Surrogate-model predictions

{"formula": "La10Si8O3(10-10) [P6/mmm]/SnO2(101) [P4_2/mnm] interface", "xc": "ML-predicted r2SCAN+rVV10", "remark": "this method failed a lab check: work of separation", "W_sep [J m-2]": 2.88}
{"formula": "Zr5Te4(110) [I4/m]/V(110) [Im-3m] interface", "xc": "ML-predicted r2SCAN+rVV10", "W_sep [J m-2]": 2.38}